ML estimates for materials that may not exist

Q: What does an ML model of a dielectric-dependent hybrid + SOC give for β-Al0.5Ga1.5O3/β-Al1.25In0.25Ga0.5O3 on β-Al0.25Ga1.75O3(−201) (remark: this method failed a lab check)?
A: The electron barrier from the first layer into the second is 0.43 eV.

Q: What does ML-r²SCAN give for the (2 1 0) surface plane of orthorhombic lutetium iron oxide (Lu2Fe3O7) in Pnnm, no. 58?
A: The surface energy is 1.14 J/m².

Task: estimate the ML-r²SCAN result for orthorhombic HfTl3SbPd6 in Fmmm, no. 69.
Answer: formation energy -0.40 eV per atom

Q: What does ML-DD-RSH-CAM give for a rubidium-site vacancy in orthorhombic rubidium terbium zinc selenide (RbTbZnSe3) in Cmcm, no. 63 (remark: further charges may be stable; 4f levels left out)?
A: The transition level above valence band (0/-1) is 0.31 eV.